Learned estimates of DFT results for materials that may not exist (not calculations).

[ML-r2SCAN+rVV10] tetragonal YSi₂(001) on a rhombohedral MgPSe₃(0001) substrate (remark: this method failed a lab check): work of interfacial separation = 0.32 J/m2
[ML-r2SCAN+rVV10] tetragonal FeNi(101) on a rhombohedral GeSb₂Te₄(0001) substrate, coincidence cell 2 (remark: this method failed a lab check): work of interfacial separation = 1.39 J/m2
[ML-r2SCAN+rVV10] cubic SrCl₂(111) on a rhombohedral TlBiS₂(0001) substrate (remark: this method failed a lab check): work of interfacial separation = 0.14 J/m2
[ML-r2SCAN+rVV10] orthorhombic Ru₅Si₃(110) on a tetragonal BaTiO₃(100) substrate (remark: this method failed a lab check): work of interfacial separation = 2.00 J/m2
[ML-r2SCAN+rVV10] Fm-3m Co(110) on R-3 CaSnF6(01-12) (remark: this method failed a lab check): work of interfacial separation = 0.74 J/m2
[ML-r2SCAN+rVV10] orthorhombic GeSe(100) on a monoclinic MoO₂(010) substrate (remark: this method failed a lab check): work of interfacial separation = 0.41 J/m2
[ML-r2SCAN+rVV10] α-Al(111) on a cubic CuCl(110) substrate (remark: this method failed a lab check): work of interfacial separation = 0.84 J/m2
[ML-r2SCAN+rVV10] cubic ZnGa₂O₄(100) on a rhombohedral Ga₂S₃(112̄3) substrate (remark: this method failed a lab check): work of interfacial separation = 1.52 J/m2
[ML-r2SCAN+rVV10] TaN(101̄1) (P6̄2m) on a tetragonal CaO₂(001) substrate (remark: this method failed a lab check): work of interfacial separation = 5.51 J/m2
[ML-r2SCAN+rVV10] CsCl-type LiTl(110) on a chalcopyrite AgAlTe₂(101) substrate (remark: this method failed a lab check): work of interfacial separation = 0.81 J/m2
[ML-r2SCAN+rVV10] body-centered tetragonal In(101) on a cubic ZrOS(100) substrate (remark: this method failed a lab check): work of interfacial separation = 1.17 J/m2
[ML-r2SCAN+rVV10] Fm-3m TiC(100) on Pnnm OsAs2(010) (remark: this method failed a lab check): work of interfacial separation = 1.38 J/m2
[ML-r2SCAN+rVV10] SiO₂(001) (P4₁2₁2) on a monoclinic Nb₂Se₃(101̄) substrate (remark: this method failed a lab check): work of interfacial separation = 0.93 J/m2
[ML-r2SCAN+rVV10] tetragonal Ba₂ZnN₂(110) on a SiC(110) (F4̄3m) substrate (remark: this method failed a lab check): work of interfacial separation = 1.82 J/m2
[ML-r2SCAN+rVV10] α-W(110) on a monoclinic BiVO₄(110) substrate, coincidence cell 3 (remark: this method failed a lab check): work of interfacial separation = 1.91 J/m2
[ML-r2SCAN+rVV10] B2 TiRe(110) on an orthorhombic ScGe(001) substrate (remark: this method failed a lab check): work of interfacial separation = 3.51 J/m2
[ML-r2SCAN+rVV10] bcc Cr(110) on a monoclinic HgCdO₂(100) substrate (remark: this method failed a lab check): work of interfacial separation = 3.49 J/m2
[ML-r2SCAN+rVV10] Pm-3n V3Sn(110) on R-3m Sb2Te3(0001) (remark: this method failed a lab check): work of interfacial separation = 3.08 J/m2
[ML-r2SCAN+rVV10] cubic MgS(100) on a rhombohedral Sb₂TeSe₂(0001) substrate (remark: this method failed a lab check): work of interfacial separation = 0.28 J/m2
[ML-r2SCAN+rVV10] orthorhombic TiSi(001) on a tetragonal CuAu(001) substrate (remark: this method failed a lab check): work of interfacial separation = 3.30 J/m2
[ML-r2SCAN+rVV10] monoclinic MoO₂(101̄) on an orthorhombic InPO₄(011) substrate (remark: this method failed a lab check): work of interfacial separation = 1.24 J/m2
[ML-r2SCAN+rVV10] tetragonal SrTiN₂(001) on a monoclinic TaON(100) substrate, coincidence cell 2 (remark: this method failed a lab check): work of interfacial separation = 0.83 J/m2
[ML-r2SCAN+rVV10] β-NaN₃(011̄2) on a tetragonal MgH₂(100) substrate (remark: this method failed a lab check): work of interfacial separation = 0.46 J/m2
[ML-r2SCAN+rVV10] cubic Ir(110) on a cubic C(100) substrate (remark: this method failed a lab check): work of interfacial separation = 5.11 J/m2